Surrogate-model predictions

monoclinic HfO2, Sc on the Hf sublattice with P substituting for Hf as its nearest neighbour | estimated HSE06 | binding energy (positive if they attract) (Fermi level at the host's own trapped hole's level): 0.52 eV
rock-salt MgO, complex of a Se atom occupying an O site and a F interstitial | surrogate HSE06 | binding energy (positive if they attract) (Fermi level at the conduction band's bottom): 0.35 eV
zinc-blende BAs, Sb-on-B substitution and one O atom in place of a host As atom on neighbouring sites | estimated HSE06 | binding energy with pair and constituents neutral: 2.5 eV
wurtzite GaN, nearest-neighbor pair of a Zn_Ga substitution and Mn substituting for Ga | ML-HSE06 | binding energy with pair and constituents neutral: 1.19 eV